Neither calculated nor measured, every value below is a machine-learned model's estimate of what the named method would find. Some random noise has been added.

The value we adopt for the ML-estimated HSE pairing energy for neutral pair from neutral constituents (positive if bound) of an Au–Mn defect pair (Au_Mg–Mn_Mg) in B1 magnesium monoxide is 4.5 eV.
Next is the Na$_{\mathrm{Si}}$–S$_{\mathrm{i}}$ complex in hafnon (hafnium orthosilicate), where ML-estimated HSE puts the E$_{bind}$ (neutral pair from neutral constituents, energy released on pairing) at 6.9 eV.
Based on ML-estimated HSE, the binding energy (positive if they attract) (between neutral defects) for ruthenium substituting for gallium complexed with nickel at an interstitial site in GaN is estimated at 1.3 eV.
In this work, the pairing energy for neutral pair from neutral constituents (energy cost of separating the pair) for Cd on La's site next to Ge on La's site in hexagonal La2O3 (P-3m1) at the ML-estimated HSE level is 3.24 eV.
Next is the Fe-Zr pair (Fe_Sn–Zr_i) in α-tin(II) oxide, where ML-estimated HSE puts the binding energy of the complex (neutral defects, energy cost of separating the pair) at 1.3 eV.
ML-estimated HSE pair binding energy (neutral pair from neutral constituents, energy released on pairing) for a boron–tantalum defect pair (B_In–Ta_i) in ZB InP: 1.3 eV.
What does ML-estimated HSE give for the binding energy E$_{b}$ (isolated defects minus complex) for neutral pair from neutral constituents of a complex of an Au interstitial defect and a Sc interstitial in cubic scandia (Ia-3, No. 206)? 3.1 eV.
Density functional theory with ML-estimated HSE puts the pairing energy (> 0 is attractive) for neutral defects for Ta on Si's site next to interstitial Co in Si2N2O (Cmc21) at about 1.8 eV.
The value we adopt for the ML-estimated HSE binding energy E_b (energy released on pairing) for neutral defects of Fe on C's site next to interstitial Mn in C (Fd-3m) is 5.22 eV.
For reference, the ML-estimated HSE binding energy (positive if they attract) (between neutral defects) for a Pt-for-Hf substitution next to a W-for-Hf substitution in zircon-type HfSiO4 is 1.6 eV.
Within the ML-estimated HSE approximation, the binding energy (drop in energy from two distant neutral defects to one neutral pair) for a defect pair in 1L-WSe2 with the As-on-Se substitution next to a single Ta adatom takes the value 1.2 eV.
In ML-estimated HSE, the association energy (neutral pair from neutral constituents, positive means attraction) associated with a pair made of Bi at the O position and an interstitial S atom (Bi(O)–Sᵢ) in cubic Sc₂O₃ (No. 206) is 2.9 eV.
We report the ML-estimated HSE pair binding energy for neutral defects (energy released on pairing) for Au on Ga's site next to Li on Zn's site in InGaZnO4 (P2/m, an ordered alloy) as about 0.73 eV.
For a vacancy of O next to Ba on La's site in hexagonal La2O3 (P-3m1), we find the ML-estimated HSE pairing energy for neutral pair from neutral constituents (energy cost of separating the pair) to be 3.7 eV.
For reference, the ML-estimated HSE binding energy Eb (neutral pair from neutral constituents, energy cost of separating the pair) for a defect pair of a Mo dopant on a W site and a N dopant on a S site in 2H-tungsten disulfide (P6₃/mmc) is about 0.7 eV.
ML-estimated HSE predicts the binding energy Eb for neutral pair from neutral constituents (isolated defects minus complex) for interstitial Li complexed with interstitial Ti in 2H-AlN to be 0.63 eV.
